- gallium phosphide (100) contacted by scandium monogermanide: ML-r²SCAN specific interfacial energy -0.25 J/m2
- indium arsenide (100) contacted by ZrPd<sub>3</sub>: ML-r²SCAN specific interfacial energy 0.97 J/m2
- SiGe(110) contacted by Yb<sub>3</sub>Ge<sub>5</sub>: ML-r²SCAN specific interfacial energy 0.68 J/m2
- In<sub>2</sub>AsP(001) contacted by titanium aluminum carbide 312: ML-r²SCAN specific interfacial energy -0.97 J/m2